## Fm-3m RbF(100) on I4/mmm K2MgH4(001), fit 2
ML-r2SCAN+rVV10 with HSE06 band edges results
conduction band offset (film relative to the substrate): -0.55 eV

## monoclinic ScAl<sub>3</sub>N<sub>4</sub>(010) [wurtzite (11-20)] with a rhombohedral KPrS<sub>2</sub>(0001) overlayer
ML-r2SCAN+rVV10 with HSE06 band edges results
remark: 4f levels left out
conduction band offset (film relative to the substrate): 0.45 eV

## Pnma SrH2(011) on F-43m ZnTe(110)
ML-r2SCAN+rVV10 with HSE06 band edges results
conduction band offset (film relative to the substrate): 0.53 eV

## rhombohedral InF<sub>3</sub>(01-12) with an A-type Nd<sub>2</sub>O<sub>3</sub>(0001) overlayer
ML-r2SCAN+rVV10 with HSE06 band edges results
remark: 4f levels left out
conduction band offset (film relative to the substrate): 2.58 eV

## hexagonal AgCoO<sub>2</sub>(0001) with a monoclinic As<sub>2</sub>Te<sub>3</sub>(001) overlayer
ML-r2SCAN+rVV10 with HSE06 band edges results
conduction band offset (film relative to the substrate): -1.27 eV

## cubic HfO<sub>2</sub>(111) with a tetragonal ScPO<sub>4</sub>(100) overlayer
ML-r2SCAN+rVV10 with HSE06 band edges results
conduction band offset (film relative to the substrate): 0.39 eV

## rhombohedral RbDyS<sub>2</sub>(0001) with a cubic CdF<sub>2</sub>(111) overlayer
ML-r2SCAN+rVV10 with HSE06 band edges results
remark: 4f levels left out
conduction band offset (film relative to the substrate): -2.83 eV

## α-B<sub>6</sub>O(0001) with an α-GaGeTe(0001) overlayer
ML-r2SCAN+rVV10 with HSE06 band edges results
conduction band offset (film relative to the substrate): 0.40 eV

## rhombohedral Al<sub>2</sub>O<sub>3</sub>(01-12) with a wurtzite-derived Mg<sub>2</sub>PN<sub>3</sub>(100) overlayer
ML-r2SCAN+rVV10 with HSE06 band edges results
conduction band offset (film relative to the substrate): -1.09 eV

## orthorhombic Bi<sub>2</sub>GeO<sub>5</sub>(100) with a cubic KZnF<sub>3</sub>(110) overlayer, fit 2
ML-r2SCAN+rVV10 with HSE06 band edges results
conduction band offset (film relative to the substrate): 1.80 eV

## cubic SrZrO<sub>3</sub>(100) with a tetragonal BaCu<sub>2</sub>O<sub>2</sub>(001) overlayer
ML-r2SCAN+rVV10 with HSE06 band edges results
conduction band offset (film relative to the substrate): -1.29 eV

## sillenite Bi<sub>12</sub>SiO<sub>20</sub>(110) with a tetragonal ZrO<sub>2</sub>(101) overlayer
ML-r2SCAN+rVV10 with HSE06 band edges results
conduction band offset (film relative to the substrate): 1.33 eV

## tetragonal Si<sub>3</sub>Ge(112) [diamond structure (110)] with a cubic LiBr(100) overlayer
ML-r2SCAN+rVV10 with HSE06 band edges results
conduction band offset (film relative to the substrate): 2.75 eV

## cubic Ag<sub>3</sub>PO<sub>4</sub>(110) with a cubic GaSb(110) overlayer
ML-r2SCAN+rVV10 with HSE06 band edges results
conduction band offset (film relative to the substrate): 0.33 eV

## monoclinic ScAl<sub>3</sub>N<sub>4</sub>(010) [wurtzite (11-20)] with a hexagonal SrAs(10-10) overlayer
ML-r2SCAN+rVV10 with HSE06 band edges results
conduction band offset (film relative to the substrate): -2.17 eV

## P-3m1 Pr2O3(0001) on Pm-3m Sr3BiN(110)
ML-r2SCAN+rVV10 with HSE06 band edges results
remark: 4f levels left out
conduction band offset (film relative to the substrate): 0.25 eV